Approximate values from a learned model.

With ML-r2SCAN, we obtain for CaTiRhAl in F-43m a highest e_31,f under substrate clamping of 0.55 C/m².